niobium disulfide/gallium selenide monolayer by ML-r²SCAN+rVV10 → unrelaxed work of separation 0.27 J/m²
monolayer PtSe2 on PtTe by ML-r²SCAN+rVV10 → unrelaxed work of separation 0.35 J/m²
graphite/bismuth oxyiodide monolayer by ML-r²SCAN+rVV10 → unrelaxed work of separation 0.26 J/m²
cobalt disilicide (111)/antimony telluride monolayer by ML-r²SCAN+rVV10 → unrelaxed work of separation 0.66 J/m²
tin(101)/bismuth oxyiodide monolayer by ML-r²SCAN+rVV10 → unrelaxed work of separation 0.27 J/m²
iridium(111)/tin monosulfide monolayer by ML-r²SCAN+rVV10 → unrelaxed work of separation 1.86 J/m²
zirconium ditelluride/tin selenide monolayer by ML-r²SCAN+rVV10 → unrelaxed work of separation 0.34 J/m²
monolayer HfS2 on As(0001) by ML-r²SCAN+rVV10 → unrelaxed work of separation 0.28 J/m²
zirconium silicon sulfide/arsenene monolayer by ML-r²SCAN+rVV10 → unrelaxed work of separation 0.27 J/m²
ruthenium(10-10)/palladium diselenide monolayer by ML-r²SCAN+rVV10 → unrelaxed work of separation 4.60 J/m²
monolayer α-In2Se3 (octahedral In down) on Ga(010) by ML-r²SCAN+rVV10 → unrelaxed work of separation 1.82 J/m²
monolayer SnS on Tl(0001) by ML-r²SCAN+rVV10 → unrelaxed work of separation 0.49 J/m²
monolayer BiOCl on ZrTe2 by ML-r²SCAN+rVV10 → unrelaxed work of separation 0.21 J/m²
HfSiS/MoSSe monolayer (Se side down) by ML-r²SCAN+rVV10 → unrelaxed work of separation 0.30 J/m²
Cu3Au(111)/hafnium disulfide monolayer by ML-r²SCAN+rVV10 → unrelaxed work of separation 0.80 J/m²
monolayer GeSe on CoSi2(110) by ML-r²SCAN+rVV10 → unrelaxed work of separation 1.85 J/m²
zirconium silicon telluride/lead iodide monolayer by ML-r²SCAN+rVV10 → unrelaxed work of separation 0.19 J/m²
tungsten(110)/tin monosulfide monolayer by ML-r²SCAN+rVV10 → unrelaxed work of separation 3.77 J/m²
monolayer PtSe2 on RuAl(110) by ML-r²SCAN+rVV10 → unrelaxed work of separation 1.81 J/m²
zirconium silicon telluride/gallium telluride monolayer by ML-r²SCAN+rVV10 → unrelaxed work of separation 0.24 J/m²
vanadium disulfide/h-BN monolayer by ML-r²SCAN+rVV10 → unrelaxed work of separation 0.30 J/m²
ruthenium(0001)/zirconium nitride chloride monolayer by ML-r²SCAN+rVV10 → unrelaxed work of separation 0.48 J/m²
cobalt disilicide (110)/tin monoxide monolayer by ML-r²SCAN+rVV10 → unrelaxed work of separation 1.43 J/m²
monolayer ZrS2 on Bi(01-12) by ML-r²SCAN+rVV10 → unrelaxed work of separation 0.38 J/m²
monolayer SnSe on Pd(100) by ML-r²SCAN+rVV10 → unrelaxed work of separation 2.52 J/m²
yttrium(0001)/molybdenum disulfide monolayer by ML-r²SCAN+rVV10 → unrelaxed work of separation 2.11 J/m²
1T-TaSe2/phosphorene monolayer by ML-r²SCAN+rVV10 → unrelaxed work of separation 0.30 J/m²
tin(100)/tin diselenide monolayer by ML-r²SCAN+rVV10 → unrelaxed work of separation 0.70 J/m²
monolayer GaS on Mg(0001) by ML-r²SCAN+rVV10 → unrelaxed work of separation 0.21 J/m²
ruthenium(10-10)/gallium telluride monolayer by ML-r²SCAN+rVV10 → unrelaxed work of separation 1.61 J/m²
ruthenium(11-20)/h-BN monolayer by ML-r²SCAN+rVV10 → unrelaxed work of separation 1.19 J/m²
monolayer ZrS3 on graphite by ML-r²SCAN+rVV10 → unrelaxed work of separation 0.32 J/m²